Learned estimates of DFT results for materials that may not exist.

## RuVNbTa(211) surface (space group No. 216)
ML-DFT (r2SCAN) results
surface energy: 2.95 J/m²

## Mg₃Sr₄(001) surface (space group No. 139)
ML-DFT (r2SCAN) results
surface energy: 0.41 J/m²

## Er2Pd9Ga3 (space group C2/c), (11-2) surface
ML-DFT (r2SCAN) results
surface energy: 1.46 J/m²

## NiCuTi₈(110) surface (space group No. 36)
ML-DFT (r2SCAN) results
surface energy: 2.06 J/m²

## BiSnK(112) surface (space group No. 44)
ML-DFT (r2SCAN) results
surface energy: 0.25 J/m²

## TlCd₆Sb₄I₃(101̄4) surface (space group No. 146)
ML-r2SCAN+rVV10 results
surface energy: 0.36 J/m²

## ZnAuScCa(113) surface (space group No. 99)
ML-DFT (r2SCAN) results
surface energy: 1.04 J/m²

## V₂Ti(0001) surface (space group No. 164)
ML-r2SCAN+rVV10 results
surface energy: 2.51 J/m²

## W₃In₂N₄(011̄5) surface (space group No. 166)
ML-DFT (r2SCAN) results
surface energy: 1.36 J/m²

## Sn₂PtY₆(213̄0) surface (space group No. 189)
ML-DFT (r2SCAN) results
surface energy: 1.07 J/m²

## CuSrO₂(102) surface (space group No. 123)
ML-DFT (r2SCAN) results
surface energy: 1.04 J/m²

## Al₃Ti₄Si(111) surface (space group No. 123)
ML-DFT (r2SCAN) results
surface energy: 1.81 J/m²

## AsOPCl₆(001) surface (space group No. 4)
ML-r2SCAN+rVV10 results
surface energy: 0.11 J/m²

## MgBe2P2 (space group P-4m2), (112) surface
ML-r2SCAN+rVV10 results
surface energy: 0.81 J/m²

## Zr8C5O4 (space group C2/m), (31-2) surface
ML-DFT (r2SCAN) results
surface energy: 1.47 J/m²

## CuZn₁₅VO₁₅(1̄11) surface (space group No. 1)
ML-DFT (r2SCAN) results
surface energy: 0.88 J/m²

## W₁₈CS₃₅(101̄0) surface (space group No. 156)
ML-r2SCAN+rVV10 results
surface energy: 1.90 J/m²

## Re₄ScY(213̄0) surface (space group No. 186)
ML-DFT (r2SCAN) results
surface energy: 2.60 J/m²

## PaGe(101̄0) surface (space group No. 194)
ML-DFT (r2SCAN) results
surface energy: 1.30 J/m²

## HgZn₇Te₈O₃₂(001) surface (space group No. 5)
ML-DFT (r2SCAN) results
surface energy: 0.85 J/m²

## Be₃MgSiP₄(101̄0) surface (space group No. 174)
ML-DFT (r2SCAN) results
surface energy: 0.73 J/m²

## Ba₂Li₃P₅(110) surface (space group No. 8)
ML-DFT (r2SCAN) results
surface energy: 0.57 J/m²

## Pd₂Mg₄Ba(211) surface (space group No. 136)
ML-DFT (r2SCAN) results
surface energy: 0.78 J/m²

## Ir₂Sn₅C₄(110) surface (space group No. 55)
ML-DFT (r2SCAN) results
surface energy: 0.75 J/m²